Output of a DFT surrogate for real and hypothetical materials (not simulated directly):

1. orthorhombic VZn₂N₃ [No. 36], (100) slab: ML-r2SCAN+rVV10 ionization potential 5.60 eV
2. monoclinic ScBi₃S₆ [No. 15], V_{Bi}: ML-HSE06 (remark: further charges may be stable) transition level above valence band (0/-1) 0.58 eV
3. glassy B₀.₄₁Zn₀.₃₁Al₀.₂₈O₁.₃₄₅: ML-r2SCAN+rVV10 (remark: a learned potential made the glass) density 3.36 g/cm³
4. Fd-3m Si(111) on I4/mmm Bi2O2Te(101): ML-r2SCAN+rVV10 with HSE06 band edges valence offset (film less substrate) 0.23 eV
5. CdTe(001) contacted by MoPt₂Si₃: ML-r²SCAN interface energy 0.89 J/m²
6. trigonal RbLiSO₄ (rubidium lithium sulfate) [No. 159]: ML-r²SCAN static dielectric constant 5.36
7. glassy Al₀.₅₇Si₀.₂₆Sc₀.₁₇O₁.₆₃: ML-r2SCAN+rVV10 (remark: a learned potential made the glass) formation energy -3.24 eV/atom
8. ZnO(0001̄) contacted by MoN: ML-r²SCAN interface energy -2.47 J/m²
9. Si(111) contacted by PtSn₂: ML-r2SCAN with HSE06 band edges (remark: this method failed a lab check) electron barrier 0.73 eV
10. HfZrO₄(001) (P2₁) [ferroelectric hafnia (100)]/BN(110) (F4̄3m): ML-r2SCAN+rVV10 (remark: this method failed a lab check) work of separation 2.22 J/m²
11. junction between Ca₀.₅Pb₀.₅Hf₀.₂₅Sn₀.₇₅O₃ and KTaO₃, (001) orientation, at the in-plane lattice constant of K₀.₅Ag₀.₅TaO₃: an ML model of a dielectric-dependent hybrid with spin–orbit coupling (remark: this method failed a lab check) electron barrier from the first layer into the second -1.26 eV
12. monoclinic GaSmO₃ [No. 14]: ML-r2SCAN+rVV10 formation energy -2.99 eV per atom
13. PdCu₃(100) (Pm3̄m) contact to MgS(100) (Fm3̄m): ML-r2SCAN+rVV10 with HSE06 band edges (remark: this method failed a lab check) electron barrier 1.25 eV
14. orthorhombic Al₂NiGeO₆ [No. 33]: ML-r2SCAN+U+rVV10 formation energy -2.52 eV per atom
15. tetragonal PdNi₂MgN [No. 123]: ML-r²SCAN shear modulus 67 GPa
16. tetragonal Pd₂LaCa [No. 123]: ML-r²SCAN formation energy -0.75 eV per atom
17. monoclinic Th₂Ba₂K₄TeSe₇ [No. 4], F_{Ba}: ML-HSE06 (remark: further charges may be stable) transition level above valence band (+1/0) 0.73 eV
18. Li12MnO7 [C2]: ML-r2SCAN+U+rVV10 hole mass 18.0 m_e
19. GaS monolayer on a Rh(111) electrode: ML-r2SCAN+rVV10 with HSE06 band edges (remark: this method failed a lab check) electron barrier 1.00 eV
20. amorphous Al19S81: an ML model of a learned potential density 2.03 g/cm³
21. a-SiO₂/a-HfO₂ interface with Ca–Dy oxide interlayer (cation ratio 75:25): ML-r²SCAN (remark: a learned potential made the glass; this method failed a lab check; the HfO2 is largely crystalline) threshold shift -0.770 V
22. CdS(110) (F4̄3m)/BaS(100) (Fm3̄m): ML-r2SCAN+rVV10 (remark: this method failed a lab check) work of separation 0.54 J/m²
23. glassy GaOxNy (O:N = 88:12): ML-r2SCAN with HSE06's shift (remark: a learned potential made the glass; this method failed a lab check) estimated Tauc gap 3.11 eV
24. orthorhombic Be₂SrAs₂ [No. 62], La_{Sr}: ML-r2SCAN with HSE06 band edges (remark: further charges may be stable) transition level above valence band (+1/0) 1.12 eV